formula & space group & case & functional & result \\
\hline
Ba3LaMg3Ir2 intermetallic & Fmmm & neutral V_{La} center, La-rich & ML-r2SCAN+rVV10 & defect formation energy 2.5 eV \\
K2BeO2 (potassium beryllium oxide) & Ibam & (010) face & ML-r2SCAN & ionization potential 2.2 eV \\